Within ML-DFT-r2SCAN, ordered Zr3.5Ti1.5Pt2N2 [Immm] is found to have an incompressibility of 199 GPa.
Sm3Hf2GeF21 [P21/c] was studied in ML-DFT-HSE06 (remark: 4f levels left out), where its predicted bandgap equals 8.98 eV.
PdCu2O3(001) surface [Fddd] was studied in ML-DFT-r2SCAN, where its ionization potential (IP) equals 5.36 eV.
Within ML-r2SCAN+rVV10, amorphous Se73Sr27 (remark: a learned potential made the glass) is found to have a mass density of 4.59 g/cc.